(101)-oriented SrBe2AsP surface (space group #107) / ML-r2SCAN meta-GGA / ionization energy: 4.42 eV
NaMoO2(PO4) (space group #14), (10-1) slab / ML-r2SCAN meta-GGA / ionization energy: 7.60 eV
(010)-oriented Sr4CoVO8 surface (space group #65) / ML-r2SCAN meta-GGA / ionization energy: 3.15 eV
(100)-oriented Zr2NiSeO8 surface (space group #121) / ML-r2SCAN meta-GGA / ionization energy: 7.10 eV
(110)-oriented Nd4SnO8 surface (space group #12) / ML-r2SCAN+U+rVV10 (remark: 4f levels left out) / ionization energy: 4.73 eV
KSr2Si3O8(OH) (space group P-1), (100) surface / ML-r2SCAN meta-GGA / ionization energy: 6.51 eV
(111)-oriented BaZn2N2 surface (space group #62) / ML-r2SCAN+rVV10 / ionization energy: 2.75 eV
(20-1)-oriented Sr2Li2ThS5 surface (space group #12) / ML-r2SCAN meta-GGA / ionization energy: 5.47 eV